{"compound": "Co3GaMg2", "space_group": "P6/mmm", "system": "(0001) surface", "method": "ML-RPBE", "adsorption energy of CO by RPBE [eV]": -1.71}